crystal & space group & case & functional & remark & result \\
\hline
A15 elemental tantalum & - & O in dilute solid solution & ML-r²SCAN & - & heat of solution from its element -2.7 eV \\
non-crystalline zirconium-nitrogen-hydrogen (75 at.% Zr, 13 at.% N and 12 at.% H, 2.498 g/cc) & - & - & ML-r2SCAN+rVV10 & a learned potential made the glass & Young's modulus 110 GPa \\
Mg25Al2O28 & R-3m & - & ML-r²SCAN & - & formation energy -3.0 eV/atom \\
rock salt-type TiC(001) with a W(110) overlayer & - & - & ML-r2SCAN+rVV10 & this method failed a lab check & work of separation 4.1 J/m² \\
Ca3O2(GeO3) & Cmc21 & - & ML-r2SCAN+rVV10 & - & mean electron effective mass 0.5 m_e \\
amorphous SiO$_2$/HfO$_2$ with a mixed-oxide dipole layer (75% Ga, 25% Ge) & - & - & ML-r²SCAN & a learned potential made the glass; this method failed a lab check; the HfO2 is largely crystalline & threshold shift 0.11 V \\
In$_{0.1875}$Al$_{0.8125}$As$_{0.125}$P$_{0.875}$/Al$_x$Ga$_{1-x}$As (x = 0.75), coherently strained to (001)-oriented InAs$_{0.0625}$P$_{0.9375}$ & - & - & ML-HSE06 + spin-orbit coupling & this method failed a lab check & electron barrier from the first layer into the second 0.3 eV \\
elemental bismuth & No. 166 & As in dilute solid solution & ML-r2SCAN+rVV10 & - & heat of solution from its element 0.3 eV \\
NaSn$_2$As$_3$O$_{12}$ & No. 167 & neutral vacancy on the arsenic sublattice, As-rich & ML-r²SCAN & - & formation energy 9.5 eV \\
W$_5$Si$_3$/Si(110) interface & - & - & ML-r2SCAN with HSE06 band edges & this method failed a lab check & electron barrier 0.5 eV \\
non-crystalline Si$_{31.9}$La$_{4.8}$O$_{48.1}$N$_{15.2}$ & - & - & an ML model of a learned potential & - & density 3.1 g/cm³ \\
GeTeH$_{11}$C$_6$S & No. 2 & - & ML-r2SCAN+rVV10 & - & mean electron effective mass 1.6 m_e \\
HoAgS2 & P43212 & - & ML-r2SCAN, averaged at 300 K, over all directions & - & mean hole mass 1.0 mₑ \\
HgAu$_2$Cs$_2$ & No. 15 & - & ML-r²SCAN & without LO-TO splitting & highest zone-center phonon frequency 142 cm-1 \\
CdSeO3 & P21/m & - & ML-r²SCAN & - & electronic permittivity 3.7 \\
Ca$_3$LiSiS$_3$ & No. 217 & (110) surface & ML-r²SCAN & - & ionization energy 3.9 eV \\
GaAlPt$_2$Mn$_2$ & No. 11 & - & ML-r²SCAN & - & formation energy -0.7 eV/atom \\
OsZrNb$_3$ & No. 166 & - & ML-r²SCAN & - & shear modulus 69 GPa \\
NbNi$_3$/β-Ga$_2$O$_3$(001) interface & - & - & ML-r2SCAN with HSE06 band edges & this method failed a lab check & electron barrier 0.4 eV \\
AlTi$_3$Zr$_2$ & No. 190 & - & ML-r²SCAN & - & formation energy -0.1 eV/atom \\
SnP$_7$ & No. 14 & phosphorus-on-tin antisite defect, in the growth that favours it most & ML-r2SCAN with HSE06 band edges & further charges may be stable & formation energy with Fermi level in mid gap 1.0 eV \\
monolayer PbI2 on Nb2CS2 & - & - & ML-r2SCAN+rVV10 with HSE06 band edges & this method failed a lab check & electron barrier 1.6 eV \\
Ba2Ca15Sn4OsO26 & Pbam & - & ML-HSE06 & - & electronic permittivity 3.7 \\
ScRh$_3$(100) (Pm$\bar{3}$m) on top of InGaAs$_2$(100) (P$\bar{4}$m2) [zincblende (110)] & - & - & ML-r2SCAN+rVV10 with HSE06 band edges & this method failed a lab check & electron barrier 0.0 eV \\
non-crystalline Ti-doped Ta$_2$O$_5$ (19 cation % Ti) & - & - & ML-r2SCAN+rVV10 & a learned potential made the glass & Young's modulus 95 GPa \\
SrY2Bi2 & P-3m1 & - & ML-r2SCAN+rVV10 & without LO-TO splitting & highest zone-center phonon frequency 145 cm-1 \\
InNi$_2$Mg$_2$ & No. 61 & - & ML-r²SCAN & - & plasma frequency 3.9 eV \\
Pb12H16F2O12 & P-1 & - & ML-r2SCAN+rVV10 & - & hole mass 4 m_e \\
Al16C8SeS7 & I-4 & - & ML-r²SCAN & - & electronic permittivity by r2SCAN 6.1 \\
CuAl(001) (C2/m) on top of BN(0001) (P6$_3$/mmc) & - & - & ML-r2SCAN+rVV10 with HSE06 band edges & this method failed a lab check & electron barrier 2.4 eV \\
Sr$_3$B$_2$S$_6$ & No. 167 & (10$\bar{1}$7) surface & ML-r²SCAN & - & ionization energy 5.2 eV \\
AlRu$_2$Mg & No. 164 & (11$\bar{2}$4) surface & ML-r²SCAN & - & work function 4.0 eV \\